Machine-learning estimates, not calculations

With ML-r2SCAN+rVV10, we obtain for osmium diboride (210) (ruthenium diboride type) covered by nickel monoaluminide (110) (remark: this method has passed no lab check, and failed one on pairs that react) an ideal work of separation of 3.18 J m⁻². Calculations on the K2PtS2(011) [Immm]/silicon(110) [Fd-3m] interface with ML-r2SCAN+rVV10 yield an ideal work of separation of 0.39 J m⁻².